Estimated by a model fitted to DFT

Compound & Space group & Case & Functional & Result \\
\hline
3C-silicon carbide & F$\bar{4}$3m & In$_{\mathrm{Si}}$–V$_{\mathrm{C}}$ center & estimated HSE06 hybrid DFT & E$_{bind}$ for (In$_{\mathrm{Si}}$-V$_{\mathrm{C}}$)$^{0}$ from In$_{\mathrm{Si}}^{-}$ + V$_{\mathrm{C}}^{+}$ (positive means attraction) 2.33 eV \\
quartz (silica) & P3$_{2}$21 & Ba$_{\mathrm{Si}}$–Ge$_{\mathrm{Si}}$ center & ML-HSE06 hybrid DFT & E$_{bind}$ for (Ba$_{\mathrm{Si}}$-Ge$_{\mathrm{Si}}$)$^{+}$ from Ba$_{\mathrm{Si}}^{+}$ + Ge$_{\mathrm{Si}}^{0}$ (positive means attraction) 0.49 eV \\
polar orthorhombic hafnia & Pca2$_{1}$ & Sr$_{\mathrm{Hf}}$–Be$_{\mathrm{i}}$ center & ML-predicted HSE06 hybrid DFT & E$_{bind}$ for neutral pair from neutral constituents (positive means attraction) 7.37 eV \\
h-boron nitride & - & La$_{\mathrm{B}}$–Mn$_{\mathrm{i}}$ center & ML-estimated HSE06 hybrid DFT & E$_{bind}$ for Fermi level at the valence band maximum (positive means attraction) -0.41 eV \\
sapphire (aluminum oxide) & - & C$_{\mathrm{O}}$–V$_{\mathrm{Al}}$ center & estimated HSE06 hybrid DFT & E$_{bind}$ for (C$_{\mathrm{O}}$-V$_{\mathrm{Al}}$)$^{5+}$ from C$_{\mathrm{O}}^{4+}$ + V$_{\mathrm{Al}}^{+}$ (positive means attraction) 7.19 eV \\
zincblende gallium arsenide & - & As$_{\mathrm{Ga}}$–Be$_{\mathrm{Ga}}$ center & surrogate HSE06 hybrid DFT & E$_{bind}$ for (As$_{\mathrm{Ga}}$-Be$_{\mathrm{Ga}}$)$^{+}$ from As$_{\mathrm{Ga}}^{2+}$ + Be$_{\mathrm{Ga}}^{-}$ (positive means attraction) 0.52 eV \\
wurtzite beryllium oxide & P6$_{3}$mc & Te$_{\mathrm{O}}$–Li$_{\mathrm{i}}$ center & estimated HSE06 hybrid DFT & E$_{bind}$ for neutral pair from neutral constituents (positive means attraction) 1.16 eV \\
CuAu-I ordered InGaAs$_{2}$ & P$\bar{4}$m2 & Al$_{\mathrm{In}}$–Y$_{\mathrm{In}}$ center, ordered alloy phase & surrogate HSE06 hybrid DFT & E$_{bind}$ for (Al$_{\mathrm{In}}$-Y$_{\mathrm{In}}$)$^{0}$ from Al$_{\mathrm{In}}^{0}$ + Y$_{\mathrm{In}}^{0}$ (positive means attraction) -0.02 eV \\
wurtzite zinc oxide & P6$_{3}$mc & N$_{\mathrm{O}}$–Zr$_{\mathrm{Zn}}$ center & estimated HSE06 hybrid DFT & E$_{bind}$ for Fermi level at the conduction band minimum (positive means attraction) 1.47 eV \\
diamond cubic silicon & - & Se$_{\mathrm{Si}}$–Na$_{\mathrm{i}}$ center & ML-HSE06 hybrid DFT & E$_{bind}$ for neutral pair from neutral constituents (positive means attraction) 0.57 eV \\
sinoite (disilicon dinitride oxide) & - & Sr$_{\mathrm{Si}}$–W$_{\mathrm{Si}}$ center & ML-HSE06 hybrid DFT & E$_{bind}$ for (Sr$_{\mathrm{Si}}$-W$_{\mathrm{Si}}$)$^{0}$ from Sr$_{\mathrm{Si}}^{-}$ + W$_{\mathrm{Si}}^{+}$ (positive means attraction) 2.57 eV \\
IGZO & P2/m & La$_{\mathrm{In}}$–Ta$_{\mathrm{Zn}}$ center, ordered alloy phase & ML-predicted HSE06 hybrid DFT & E$_{bind}$ for Fermi level at the conduction band minimum (positive means attraction) 0.15 eV \\